Learned estimates of DFT results for known or invented materials (not calculations).

ML-r2SCAN+U and HSE06 run on triclinic HgGe4O8 (P-1, #2) finished: maximum polar LO phonon wavenumber = 916 cm-1
ML-r2SCAN+U run on cubic Ba4Mn3HfO12 (P-43m, #215) finished: largest atomic magnetic moment = 2.6 μB
ML-r2SCAN+U and HSE06 run on monoclinic SnGe4O8 (Pm, #6) finished: highest thickness coupling coefficient k_t² = 8.9 %
ML-r2SCAN+rVV10 with HSE06 band edges run on RbCaF3(110)/RbHoS2(10-14) heterojunction, lattice match 2 (remark: 4f levels left out) finished: conduction band step from the substrate to the film = 0.8 eV